GaP(110) surface (space group F-43m), from the bulk band edges / ML-r²SCAN / ionization energy 5.49 eV
S3Se9TiZr3(001) surface (space group P2_1), from the bulk band edges / ML-r2SCAN+rVV10 / ionization energy 5.68 eV
BaCu2O3 (space group Cmmm), (001) surface, from the bulk band edges / ML-r²SCAN / ionization energy 1.85 eV
CrLi2O4(010) surface (space group Pmn2_1), from the bulk band edges / ML-r²SCAN / ionization energy 7.77 eV
Bi3Se6Tm(100) surface (space group P2_1/m), from the bulk band edges / ML-HSE06 (remark: 4f levels left out) / ionization energy 5.06 eV
BrCu2H3O3(20-1) surface (space group P2_1/m), from the bulk band edges / ML-HSE06 / ionization energy 6.84 eV
As4Ga2MgSn(001) surface (space group I-42m), from the bulk band edges / ML-HSE06 / ionization energy 5.22 eV
Hg2Se3Zn(010) surface (space group Cmc2_1), from the bulk band edges / ML-r²SCAN / ionization energy 5.59 eV
BeRb2S4Si(11-2) surface (space group C2/c), from the bulk band edges / ML-r2SCAN+rVV10 / ionization energy 5.10 eV
GdScInBiO6 (space group Cmc21), (021) surface, from the bulk band edges / ML-r²SCAN / ionization energy 5.39 eV
F2Ge(110) surface (space group Pnma), from the bulk band edges / ML-r2SCAN+rVV10 / ionization energy 7.19 eV
Ag2S3Zr(40-1) surface (space group C2/m), from the bulk band edges / ML-r2SCAN+rVV10 / ionization energy 5.86 eV
C9H11NO3S(10-1) surface (space group P2_1/m), from the bulk band edges / ML-HSE06 / ionization energy 6.18 eV
Ba5GeO4Br6 (space group C2/c), (001) surface, from the bulk band edges / ML-r2SCAN+rVV10 / ionization energy 5.61 eV
BeS5Zn4(100) surface (space group I-4m2), from the bulk band edges / ML-r2SCAN+rVV10 / ionization energy 6.32 eV
LiScSe2(10-12) surface (space group P-3m1), from the bulk band edges / ML-HSE06 / ionization energy 5.57 eV
CuKLa2O4(0001) surface (space group P-3m1), from the bulk band edges / ML-r2SCAN+U / ionization energy 2.50 eV
Rb2Eu2As2Se3S3 (space group Cmm2), (001) surface, from the bulk band edges / ML-HSE06 / ionization energy 4.15 eV
MgMnO3(10-14) surface (space group R-3m), from the bulk band edges / ML-r2SCAN+U / ionization energy 7.43 eV
NpO2(CO3) (space group Imm2), (031) surface, from the bulk band edges / ML-HSE06 / ionization energy 8.55 eV
F5FePd(11-2) surface (space group C2/c), from the bulk band edges / ML-HSE06 / ionization energy 8.47 eV
Na2Ti6O13 (space group C2/m), (110) surface, from the bulk band edges / ML-HSE06 / ionization energy 7.77 eV
Cd2TiO4 (space group Fddd), (111) surface, from the bulk band edges / ML-HSE06 / ionization energy 6.30 eV
Ba3BeP8Si4Zn(100) surface (space group Fdd2), from the bulk band edges / ML-r²SCAN / ionization energy 4.42 eV